Machine-learning estimates, not calculations

- α-quartz GeO2 (P3121), Ca on Ge's site next to Hf on Ge's site: ML-HSE06 (remark: shallow levels aren't counted) (0/-1) level measured from the valence band maximum 2.53 eV
- HfZrO4 (Pc), Sc on Hf's site next to interstitial Cr, an ordered alloy: estimated HSE06 (remark: shallow levels aren't counted) transition level above valence band (+1/0) 3.13 eV
- corundum (Al2O3), Cl_O substitutional defect adjacent to substitutional Br on the O site: ML-estimated HSE06 (remark: shallow levels aren't counted) transition level above valence band (0/-2) 8.06 eV
- cubic ZnSe, C on Se's site next to interstitial H: surrogate HSE06 (remark: shallow levels aren't counted) (+1/0) level measured from the valence band maximum 0.16 eV
- monoclinic Ga2O3, Cl substituting for O paired with the Co interstitial at nearest-neighbour distance: ML-estimated HSE06 (remark: shallow levels aren't counted) +3/+2 level, VBM-referenced 2.09 eV
- polar orthorhombic HfO2, one As atom in place of a host Hf atom and As occupying one O site on neighbouring sites: ML-HSE06 (remark: shallow levels aren't counted) -2/-4 ionization level above the VBM 5.11 eV
- monoclinic ZrO2, Cl on O's site next to interstitial C: estimated HSE06 (remark: shallow levels aren't counted) position of the +5/+2 level above the VBM 2.68 eV
- cassiterite (SnO2), single In atom replacing Sn immediately neighbouring Br on the O sublattice: ML-HSE06 (remark: shallow levels aren't counted) ε(+4/+2) referenced to the valence band edge 0.19 eV
- 4H-SiC, N_i interstitial beside an extra, interstitial Li atom: ML-predicted HSE06 (remark: shallow levels aren't counted) ε(+2/+1) above the valence band maximum 0.34 eV
- α-quartz SiO2, N_i defect next to the Ag_Si substitutional defect: surrogate HSE06 (remark: shallow levels aren't counted) (+1/0) level measured from the valence band maximum 1.57 eV
- bixbyite In2O3 (Ia-3), As on O's site next to Sc on In's site: ML-estimated HSE06 (remark: shallow levels aren't counted) position of the +3/+1 level above the VBM 1.7 eV
- wurtzite AlN, Al vacancy and Nb substituting for Al on neighbouring sites: surrogate HSE06 (remark: shallow levels aren't counted) position of the +2/+1 level above the VBM 0.59 eV
- rutile (TiO2), C at a site normally held by Ti and a single Zr atom replacing Ti side by side: ML-estimated HSE06 (remark: shallow levels aren't counted) position of the +2/+1 level above the VBM 0.37 eV
- CaF2 (Fm-3m), nearest-neighbor pair of a Be atom occupying a Ca site and substitutional Be on the Ca sublattice: ML-HSE06 (remark: shallow levels aren't counted) +1/0 ionization level above the VBM 1.59 eV
- bixbyite Y2O3, 1NN complex of the Cl_O substitutional defect with Te occupying one O site: ML-predicted HSE06 (remark: shallow levels aren't counted) position of the -1/-2 level above the VBM 5.66 eV
- diamond cubic Si, interstitial Fe beside a C_i interstitial: surrogate HSE06 (remark: shallow levels aren't counted) transition level above valence band (0/-1) 1.04 eV
- bulk 2H-MoS2, C on S's site next to La on Mo's site: surrogate HSE06 (remark: shallow levels aren't counted) energy of the 0/-1 transition above the valence band top 0.61 eV
- zinc-blende GaAs, Zr on Ga's site next to a vacancy of As: estimated HSE06 (remark: shallow levels aren't counted) 0/-1 ionization level above the VBM 1.08 eV
- 2H-tungsten diselenide, vanadium interstitial paired with the carbon interstitial: ML-hybrid DFT (HSE06) (remark: shallow levels aren't counted) (0/−1) defect level above the top of the valence band 1.4 eV
- c-BN, substitutional niobium on the boron sublattice next to strontium in place of one boron atom: surrogate HSE06 (remark: shallow levels aren't counted) thermodynamic +1/0 level above the valence band 3.48 eV
- zinc-blende InP, single P vacancy next to interstitial Na: ML-estimated HSE06 (remark: shallow levels aren't counted) ε(+2/0) referenced to the valence band edge 0.8 eV
- zircon, ZrSiO4, Ta on Si's site next to W on Si's site: estimated HSE06 (remark: shallow levels aren't counted) location of ε(+1/0) above the valence band edge 5.04 eV
- wurtzite gallium mononitride, vanadium interstitial adjacent to a substitutional Li impurity at the Ga site: surrogate HSE06 (remark: shallow levels aren't counted) trap level E$_t$ − E$_v$ (+2/+1) 0.33 eV
- orthorhombic Si2N2O, Ga substituting for O directly beside a single Be interstitial: ML-estimated HSE06 (remark: shallow levels aren't counted) +1/0 level relative to the VBM 4.14 eV